Datasheet — Mg2CaAgH7
ML-estimated bulk modulus ........ 51 GPa
Datasheet — FeMoDy
ML-estimated bulk modulus ........ 120 GPa